Estimates, from a fitted model

compound | ML-estimated formation enthalpy [eV/atom]
SrNbO₂ -2.5
NaH₂F₃ -2.2
FeF₅ -1.7
ZnPdO3 (R-3) -1.0
KIC2F2 -1.2
K6Be2Mo3H4O16 -2.1
RuI₄ -0.16
Zn₃W₄C₂Cl₂₂ -0.9
F4KTb -4.0
Rb₂NdLiBr₆ -2.1
ZrC₀.₆O₀.₄ (No. 225) -1.9
Tl₂Pb₂O₅ -0.9
OSn₃ -0.61
GdNi₀.₈Co₀.₂O₂.₉₆₈ -2.5
Cr2Si -0.28
HOYb -2.2
TlCBr₇ -0.21
Y₂Sb -1.0
SbP -0.04
SbN₃ 0.72
Sr₄I₃ -1.4
SeI₄ 0.03
K₆Cr₂Br₂O₅ -2.0
Ag₃Ge 0.03
Pr₂Co₂Pb -0.29
Ca₃I₂Cl₄ -2.4
K₃AlN₂ -0.50
Rb₃Fe₃TlNbF₁₈ -2.8
MnTi₂O₆ -2.8
Mg0.32Ca0.68O (Fm-3m) -3.2
ZrSc₂ -0.11
YBrO -3.3